crystal & space group & system & method & remark & result \\
\hline
monoclinic Ti3Mn2NbO8 & P2/m, no. 10 & - & ML-r2SCAN+U & - & bulk modulus K 168 GPa \\
orthorhombic La2ZnPd & Amm2, no. 38 & (001) face & ML-r2SCAN & - & surface formation energy 0.73 J m⁻² \\
In0.125Ga0.875As0.625Sb0.375/InAs on InP(001) & - & - & ML-HSE06+SOC & this method failed a lab check & conduction band offset (second layer relative to the first layer) -0.48 eV \\
Cu2Ge & P63/mmc & neutral Cu vacancy, Cu-rich & ML-r2SCAN & - & formation energy E_f -0.18 eV \\
LaBr3 (10-10)/CuAlTe2 (110) heterostructure & - & - & ML-r2SCAN+rVV10 with HSE06 band edges & - & valence band offset (film relative to the substrate) -2.59 eV \\
cubic In4SbP3 & P-43m, no. 215 & - & ML-r2SCAN+rVV10 & - & average linear thermal expansivity at T = 300 K 4.9 10⁻⁶/K \\
hexagonal Mg3Ga6Si2Te18 & P63/mmc, no. 194 & carriers: electrons & ML-HSE06 with spin-orbit coupling where it matters, over all directions & - & conduction-band effective mass 0.65 m₀ \\
Ca5Ge2Te2 & Cmce & - & ML-r2SCANh & - & formation energy from the elements -1.32 eV per atom \\